Output of a DFT surrogate.

With ML-r2SCAN+rVV10 with HSE06 band edges, we obtain for Sm2O2Se(01-11) [P-3m1] covered by zirconium digermanide (010) [Cmcm] (remark: this method failed a lab check; 4f levels left out) a hole barrier of 2.22 eV.
Calculations on Sr3Pd4Mg4 (C2/m) with ML-r2SCAN yield a plasmonic quality −ε1/ε2 at 633 nm of 1.07.
With ML-r2SCAN, we obtain for YTm3N4 (P2/c, monoclinic) (remark: 4f levels left out) a r2SCAN gap without the coupling of 0.56 eV.
Calculations on Al5Sc3Se6O6 (P-3m1, trigonal) with ML-r2SCAN shifted to the HSE06 gap yield a refractive index at 589 nm of 2.34.